Estimates, from a fitted model

ML-estimated energy gap [eV]:
AlO6V2 is 1.79
SnS0.49Se0.51 is 0.96
CoMnO6S2 [Pnma] is 4.02
Cd0.86Ga0.14O is 2.51
Ca0.6Ba0.4Y4Si5O17 is 7.09
BrCd2I4Tl is 2.95
AuIF10 [P21/c] is 3.06
Al0.62Ga0.38N is 4.79
K3TaSe1.71S2.29 is 2.80
Ba2MgMo0.7W0.3O6 is 2.82
F3I is 3.13
CaGeO5Pr is 4.81
Ag6AsSe5Cl is 1.11
Si0.95Sn0.05Se2 is 1.89
K3Ti2Cu3S7 is 1.67
Cs2KSb is 1.17